A fitted model's guesses for real and hypothetical materials:

ML-r2SCAN meta-GGA run on Bi3ScO6 in P2_1/c finished: bulk modulus = 126 GPa
ML-r2SCAN+U run on BaMnO3 in R-3m, neutral oxygen vacancy (V_O), O-rich regime finished: ΔEf = 3.04 eV
ML-r2SCAN meta-GGA run on alpha-V2C, (021) surface plane finished: electron work function = 3.54 eV
ML-r2SCAN+rVV10 run on amorphous Nb2O5–Bi2O3–SiO2 (34.4 mol% Nb2O5, 25.6 mol% Bi2O3, 40 mol% SiO2) (remark: a learned potential made the glass) finished: formation energy = -2.50 eV per atom
an ML model of the study of adsorption in HSE06+D4 (starting from r2SCAN's structures) run on AlCu in P4/mmm, (111) surface finished: adsorption energy of hydrogen from HSE06 with the D4 dispersion correction = -0.22 eV
ML-r2SCAN with HSE06's shift run on amorphous HfO2–SiO2–MgO–Al2O3 (57.3 mol% HfO2, 25 mol% SiO2, 13.5 mol% MgO, 4.2 mol% Al2O3) (remark: a learned potential made the glass; this method failed a lab check) finished: predicted optical band gap Eg from the Tauc plot = 5.81 eV
ML-r2SCAN meta-GGA run on RbSnI3 in Pnma finished: predicted band-gap energy = 2.11 eV
ML-r2SCAN with HSE06 band edges run on Na2ZnSi5O12 in P2/c, Al on Zn's site, in the growth that favours it most (remark: further charges may be stable) finished: formation energy with the Fermi level at midgap = 0.06 eV
ML-r2SCAN+U run on Na2CoP2O7 in P42/mnm finished: effective hole mass = 14.6 m_e
ML-HSE06 hybrid DFT run on K8Al3Tl3Co2O16 in R-3m finished: predicted band-gap energy = 2.61 eV
ML-r2SCAN+rVV10 run on amorphous Mn76Cu11H13 (at.%, 2.146 g/cc) (remark: a learned potential made the glass) finished: formation energy = 0.22 eV per atom
ML-r2SCAN+rVV10 run on rhombohedral RbTbSe2(10-14)/cubic SrTiO3(100) junction (remark: this method failed a lab check) finished: work of separation = 1.04 J/m^2
ML-r2SCAN+rVV10 run on tetragonal Ta3B2(100)/hexagonal Ta2GaC(0001) junction, lattice match 2 (remark: this method failed a lab check) finished: work of separation = 5.37 J/m^2
ML-r2SCAN+U run on CaFeTi2O6 in C2/c (remark: without LO-TO splitting) finished: maximum zone-center phonon frequency (no LO-TO splitting) = 806 cm⁻¹
ML-r2SCAN meta-GGA run on La in P63/mmc, dilute Al solute finished: heat of solution with respect to the pure elemental solute = -0.65 eV
ML-r2SCAN meta-GGA run on Mg2SnSiAs4 in I-4, (211) surface plane finished: surface energy = 0.78 J/m^2
ML-r2SCAN meta-GGA run on Ti3Pd5/CdZnTe2(110) contact finished: interfacial energy per unit area (γ_int) = 0.50 J/m^2
ML-r2SCAN+rVV10 run on RbTlBeBr4 in P2_1/m finished: average electron effective mass = 0.81 m_e
ML-r2SCAN+U+rVV10 run on CsAgCrCl6 in C2 finished: predicted band-gap energy = 0.58 eV
ML-r2SCAN meta-GGA run on BaPd(SeO3)2 in C2/c finished: εs = 7.9
ML-r2SCAN+rVV10 run on VS in Cmcm finished: bulk modulus = 100 GPa
ML-r2SCAN+rVV10 with HSE06 band edges run on β-K2SO4(001) on top of hexagonal MoSe2(0001) finished: valence-band offset (K2SO4 minus MoSe2) = -1.33 eV
ML-r2SCAN+rVV10 run on Sr3P2S8 in P-3m1, temperature: 300 K finished: lattice thermal conductivity without isotope scattering = 0.88 W/m-K
ML-r2SCAN meta-GGA run on BeCN2 in I-4m2, (001) surface plane finished: ionization potential = 5.88 eV
ML-r2SCAN+rVV10 run on Be6TeSe2SO2 in Cmce finished: directionally averaged lattice thermal conductivity κl at room temperature for a monoisotopic composition (Peierls–Boltzmann equation, r2SCAN) = 26.4 W/m-K
ML-r2SCAN+rVV10 with HSE06 band edges run on BeHg3Se4 in P-43m, Er on Hg's site (remark: further charges may be stable; 4f levels left out) finished: ε(+1/0) − Ev = 0.81 eV
ML-r2SCAN meta-GGA run on ScSi2N2 in C2/m finished: predicted band-gap energy = 0.00 eV
ML-r2SCAN+rVV10 with HSE06 band edges run on orthorhombic InBr(010) on top of cubic InSb(100), lattice match 2 finished: valence-band offset (InBr minus InSb) = -0.53 eV
ML-r2SCAN meta-GGA run on Ca2VSn3Rh3Br3 in Pmmm finished: shear modulus μ = 20.8 GPa
ML-r2SCAN meta-GGA run on Ir2PdZn4 in I4/mmm finished: predicted band-gap energy = 0.00 eV
ML-r2SCAN+rVV10 run on V(110)/PtCoO2(01−12) interface (remark: this method failed a lab check) finished: work of separation = 4.52 J/m^2
ML-DD-RSH-CAM with spin-orbit coupling run on Cs3La2PrTe4S2 in R-3m (remark: 4f levels left out) finished: predicted band-gap energy = 2.30 eV